{"formula": "film of crystalline Os3Tc on ZrO2, with 4.5 O/nm² at the interface", "xc": "ML-DFT (r2SCAN)", "remark": "a learned potential made the glass", "work of separation with slabs frozen at the interface geometry [J m-2]": 2.11}
{"formula": "film of NiZr on HfSiO4", "xc": "ML-DFT (r2SCAN)", "remark": "a learned potential made the glass", "work of separation with slabs frozen at the interface geometry [J m-2]": 2.26}
{"formula": "film of largely disordered ScSr on HfO2", "xc": "ML-DFT (r2SCAN)", "remark": "a learned potential made the glass", "work of separation with slabs frozen at the interface geometry [J m-2]": 3.57}
{"formula": "film of crystalline MoTa on HfSiO4", "xc": "ML-DFT (r2SCAN)", "remark": "a learned potential made the glass", "work of separation with slabs frozen at the interface geometry [J m-2]": 2.02}
{"formula": "film of largely disordered Au3Cr on HfO2, with 2 O/nm² at the interface", "xc": "ML-DFT (r2SCAN)", "remark": "a learned potential made the glass", "work of separation with slabs frozen at the interface geometry [J m-2]": 2.23}
{"formula": "Ba3Nb on amorphous SiO2", "xc": "ML-DFT (r2SCAN)", "remark": "a learned potential made the glass", "work of separation with slabs frozen at the interface geometry [J m-2]": 2.86}
{"formula": "film of La3Ni on SiO2", "xc": "ML-DFT (r2SCAN)", "remark": "a learned potential made the glass", "work of separation with slabs frozen at the interface geometry [J m-2]": 2.78}
{"formula": "film of largely disordered InRu on HfO2, with 4.5 O/nm² at the interface", "xc": "ML-DFT (r2SCAN)", "remark": "a learned potential made the glass", "work of separation with slabs frozen at the interface geometry [J m-2]": 2.48}
{"formula": "film of largely disordered Cd3Hf on HfO2, with 7 O/nm² at the interface", "xc": "ML-DFT (r2SCAN)", "remark": "a learned potential made the glass", "work of separation with slabs frozen at the interface geometry [J m-2]": 3.97}
{"formula": "film of CrW on HfO2", "xc": "ML-DFT (r2SCAN)", "remark": "a learned potential made the glass", "work of separation with slabs frozen at the interface geometry [J m-2]": 3.01}
{"formula": "crystalline WCdC2 on amorphous HfO2", "xc": "ML-DFT (r2SCAN)", "remark": "a learned potential made the glass", "work of separation with slabs frozen at the interface geometry [J m-2]": 1.33}
{"formula": "film of Ta3Lu on ZrO2", "xc": "ML-DFT (r2SCAN)", "remark": "a learned potential made the glass", "work of separation with slabs frozen at the interface geometry [J m-2]": 4.03}